Machine-learning estimates, not calculations

| compound | theory | remark | interfacial work of separation [J m-2] |
|---|---|---|---|
| TiO₂(100) (P4₂/mnm) with a tetragonal PbClF(001) overlayer | ML-predicted r²SCAN+rVV10 | - | 0.3 |
| I4/mmm ZrAl3(101) on Cmcm TiSi2(010) | ML-predicted r²SCAN+rVV10 | - | 2.9 |
| cubic C(100) with a bcc W(110) overlayer | ML-predicted r²SCAN+rVV10 | this method failed a lab check: work of separation | 5.3 |
| P42/mnm IrO2(101) on Pnma FeB(001) | ML-predicted r²SCAN+rVV10 | - | 3.3 |
| rhombohedral Ga₂O₃(101̄1) with an α-Li₃N(101̄0) overlayer | ML-predicted r²SCAN+rVV10 | - | 2.1 |
| cubic LaCd(100) with a bcc W(100) overlayer | ML-predicted r²SCAN+rVV10 | - | 2.8 |
| SiO₂(100) (P4₁2₁2) with a cubic CsBr(110) overlayer | ML-predicted r²SCAN+rVV10 | - | 1.2 |
| tetragonal Ga₂AsP(001) [zincblende (100)] with a cubic Ge(100) overlayer | ML-predicted r²SCAN+rVV10 | - | 1.3 |
| fcc Au(110) with a fcc Cu(100) overlayer | ML-predicted r²SCAN+rVV10 | - | 2.8 |
| trigonal MgI₂(0001) with a tetragonal BiOF(001) overlayer | ML-predicted r²SCAN+rVV10 | - | 0.3 |
| antiperovskite Na₃OCl(100) with an anti-Ruddlesden–Popper Ca₄Bi₂O(001) overlayer | ML-predicted r²SCAN+rVV10 | - | 0.9 |
| TiAl(101) on top of NbC(001) (rock salt structure) | ML-predicted r²SCAN+rVV10 | this method has passed no lab check, and failed one on pairs that react | 2.8 |
| cubic V₃Ge(100) with an orthorhombic NiGe(001) overlayer | ML-predicted r²SCAN+rVV10 | - | 3.4 |
| InSe(0001) (P6̄m2) with a fcc Co(111) overlayer | ML-predicted r²SCAN+rVV10 | this method failed a lab check: work of separation | 1 |
| antifluorite Na₂O(111) with a fcc Cu(111) overlayer | ML-predicted r²SCAN+rVV10 | this method failed a lab check: work of separation | 0.6 |
| tetragonal ZrH₂(101) with an orthorhombic AuSn₄(001) overlayer | ML-predicted r²SCAN+rVV10 | - | 1.4 |
| monoclinic YTaO₄(010) with an orthorhombic Ba₂ZnSb₂(110) overlayer | ML-predicted r²SCAN+rVV10 | - | 0.5 |
| rhombohedral YOF(011̄2) with a tetragonal Cu₂S(102) overlayer | ML-predicted r²SCAN+rVV10 | - | 0.7 |
| cubic CoAl₂O₄(110) with a tetragonal Pd₄Se(100) overlayer | ML-predicted r²SCAN+rVV10 | this method failed a lab check: work of separation | 1.6 |
| TiN(001) on top of BaF₂(110) (fluorite structure) | ML-predicted r²SCAN+rVV10 | this method failed a lab check: a work of adhesion's change between two substrates | 0.6 |
| monoclinic YTaO₄(001) with a hcp Lu(101̄0) overlayer | ML-predicted r²SCAN+rVV10 | this method failed a lab check: work of separation | 2 |
| α-Cr₂O₃(0001) with a cubic TmAu(100) overlayer | ML-predicted r²SCAN+rVV10 | this method failed a lab check: work of separation | 3.2 |
| Fm-3m Fe3Al(111) on P63/mcm Zr5Al3C(0001) | ML-predicted r²SCAN+rVV10 | - | 3.5 |
| trigonal La₂O₂S(011̄1) with a hexagonal La(0001) overlayer | ML-predicted r²SCAN+rVV10 | this method failed a lab check: work of separation | 1.1 |
| hexagonal Co(101̄1) with a CaCu5-type ThIr₅(112̄1) overlayer | ML-predicted r²SCAN+rVV10 | - | 4.1 |
| cubic YPt₃(110) with a hexagonal Co(101̄0) overlayer | ML-predicted r²SCAN+rVV10 | - | 4.2 |
| Fd-3m Ti2C(111) on Cmmm BiTi8O7(010) | ML-predicted r²SCAN+rVV10 | - | 3.4 |
| β-FeSi₂(010) with a tetragonal TeO₂(100) overlayer | ML-predicted r²SCAN+rVV10 | - | 1.2 |
| CuAu(101) on top of WO₃(1̄01) (monoclinic tungsten trioxide structure) | ML-predicted r²SCAN+rVV10 | this method failed a lab check: a work of adhesion's change between two substrates | 0.6 |
| palmierite-type Ba₃P₂O₈(0001) with a cubic ScPt₃(111) overlayer | ML-predicted r²SCAN+rVV10 | this method failed a lab check: work of separation | 0.9 |
| trigonal Ag₂BaS₂(0001) with a tetragonal CuMnAs(100) overlayer | ML-predicted r²SCAN+rVV10 | this method failed a lab check: work of separation | 1.2 |
| cubic NaCl(110) with a tetragonal LaOF(101) overlayer | ML-predicted r²SCAN+rVV10 | - | 0.5 |